formula  symmetry  functional  formation energy [eV/atom]
BeC4O4·4H2O  Cmcm  ML-r2SCAN+rVV10  -1.10
AlCo2Ce2  Cm, no. 8  ML-r2SCAN  -0.23
Rh7IrAl8  Fmm2  ML-r2SCAN  -1.07
Fe5As4O16  P-1, no. 2  ML-r2SCAN+U  -1.54